Estimates, from a fitted model

For each compound: ML-estimated linear thermal expansion coefficient [10⁻⁶ K⁻¹]; ML-estimated average atomic volume [Å³ per atom]; ML-estimated θ_D [K]
HfVS4 = 13.1 20 254
CsMn2O4 = 14.6 14.9 308
ZrSb3Rh3O14 = 5.4 11.2 519
In1.92Ti0.08Te3 = 12.0 35 156
Yb0.9Nd0.1 = 24.1 40 118
KGd(SO4)2 = 16.1 13.1 365
TiHfSCo = 9.3 15.4 346
Al2GeO5 = 7.3 10.7 723
YbGe3 = 16.1 19.6 292
Mn0.9Co0.1PtSb = 9.8 19.4 218
Rh2S6V2 = 12.1 16.8 310
Si0.06Bi0.94 = 18.3 33 109
Sn0.95Ge0.05 = 14.6 29 203
V5B2Sb = 8.7 12.4 560
La3.68Nd0.32Ni3O9.78 = 13.3 12.0 409
Fe2N0.721Ti0.0398C0.1192 = 16.4 10.0 454
MoFe6 = 10.1 12.2 448
Fe0.61Mg0.39 = 16.1 15.0 399
NbAg2 = 12.5 16.9 284
ZrTe13 = 18.1 34 158
Dy2O2.7Te0.3 = 10.6 15.8 349
B2Ru2O7 = 5.4 9.3 635
Sr1.2Ba0.8Sn = 18.9 40 176
Pd0.24Pt0.76 = 9.4 14.9 249
Sm2Hf2O7 = 8.4 13.5 459
Nd3GaO3 = 11.5 18.9 328
Na0.94Ti0.43Ni0.57O2 = 11.7 10.9 546
Ti(CrO4)2 = 12.0 13.9 384
Li2NdGe2 = 18.0 18.9 357
Lu2InB = 10.9 21 231
Ag0.3Cd0.7 = 24.8 20 193
SbBe2N3 = 5.9 9.8 724